Estimates for ideal, clean interfaces

Calculations on Pnma BaCu2S2(101) on R-3m MgAl2Se4(0001) with ML-predicted r2SCAN+rVV10 yield a separation work of 0.25 J m-2. Calculations on an I41md NbAs (001)/I41md TaAs (101) junction with ML-predicted r2SCAN+rVV10 yield a separation work of 3.78 J m-2. Calculations on a P-3m1 NiTe2 (0001)/P-3m1 BaMg2P2 (0001) junction with ML-predicted r2SCAN+rVV10 (remark: this method failed a lab check: work of separation) yield a separation work of 0.58 J m-2. With ML-predicted r2SCAN+rVV10, we obtain for a Fd-3m Bi2Ru2O7 (111)/Fm-3m Mg2Sn (111) junction (remark: this method failed a lab check: work of separation) a separation work of 1.84 J m-2. Calculations on Ba(110) on C(001) (diamond structure) with ML-predicted r2SCAN+rVV10 (remark: this method failed its lab check) yield an ideal work of separation (W_sep) of 2.09 J m-2. Calculations on a Fm-3m ScS (100)/Fm-3m KF (100) junction with ML-predicted r2SCAN+rVV10 (remark: this method failed a lab check: work of separation) yield a separation work of 0.58 J m-2. With ML-predicted r2SCAN+rVV10, we obtain for an Ag (001)/GeO2 (101) (rutile type) stack (remark: this method failed a lab check: a work of adhesion's change between two substrates) an ideal work of separation (W_sep) of 1.22 J m-2. Calculations on an Immm Ti3B4 (001)/I4/mcm TiSb2 (110) junction with ML-predicted r2SCAN+rVV10 yield a separation work of 2.46 J m-2. With ML-predicted r2SCAN+rVV10, we obtain for a C2/m Ni3Sn4 (20-1)/I4/mmm ZrH2 (101) junction a separation work of 1.93 J m-2. With ML-predicted r2SCAN+rVV10, we obtain for a Pnma Ni2Si (001)/Cmcm ZrSi2 (001) junction a separation work of 3.76 J m-2. With ML-predicted r2SCAN+rVV10, we obtain for a P-6m2 WC (10-10)/P4/mmm FePt (101) junction a separation work of 3.78 J m-2. Calculations on a P6/mmm ZrB2 (11-20)/Pnma IrSi (011) junction with ML-predicted r2SCAN+rVV10 yield a separation work of 4.77 J m-2. With ML-predicted r2SCAN+rVV10, we obtain for a Pm-3m PrB6 (111)/P63/mmc Zr (0001) junction a separation work of 3.44 J m-2. With ML-predicted r2SCAN+rVV10, we obtain for Fd-3m YIr2(111) on Pa-3 RuTe2(111) (remark: this method failed a lab check: work of separation) a separation work of 2.9 J m-2. With ML-predicted r2SCAN+rVV10, we obtain for P6/mmm BaAg5(10-10) on Fm-3m PbS(100) (remark: this method failed a lab check: work of separation) a separation work of 1.18 J m-2. With ML-predicted r2SCAN+rVV10, we obtain for a P63/mmc Tc (0001)/P6422 TaSi2 (10-10) junction a separation work of 4.4 J m-2.